{"formula": "Cs4PbMg3I12", "sg": "R-3m", "xc": "ML-r2SCAN+rVV10", "G-modulus [GPa]": 8.3}
{"formula": "Ba3HfF10", "sg": "Cmcm", "case": "point defect V_{Hf}^{0}, under hafnium-rich conditions", "xc": "ML-r2SCAN", "defect formation enthalpy ΔH_f [eV]": 16.49}
{"formula": "a-SiO2/TmO_x/a-HfO2 (3.6×10¹⁴ Tm atoms/cm² in the interlayer)", "xc": "ML-r2SCAN", "remark": "a learned potential made the glass; this method failed a lab check; the HfO2 is largely crystalline", "threshold voltage shift ΔV_th [V]": -0.244}
{"formula": "ZnTeO4", "sg": "I41/amd", "case": "300 K", "xc": "ML-r2SCAN", "κ_lat without phonon-isotope scattering [W/(m K)]": 2.89}
{"formula": "Rh2Ta3Mo4", "sg": "P-3m1", "xc": "ML-r2SCAN", "plasma frequency ω_p [eV]": 4.06}
{"formula": "P4/nmm LaOCl(001) on I4/mmm K2HgO2(001)", "xc": "ML-r2SCAN+rVV10 with HSE06 band edges", "E_v(LaOCl) - E_v(K2HgO2) [eV]": -3.86}
{"formula": "Ba0.5Pb0.5TiO3/NaTa0.5Nb0.5O3 on BaTiO3(001)", "xc": "an ML model of a dielectric-dependent hybrid + SOC", "remark": "this method failed a lab check", "E_v(Ba0.5Pb0.5TiO3) - E_v(NaTa0.5Nb0.5O3) [eV]": 0.84}
{"formula": "K3Li2Ti2F11", "sg": "Pmma", "xc": "ML-r2SCAN+U", "effective mass of holes [m₀]": 23.6}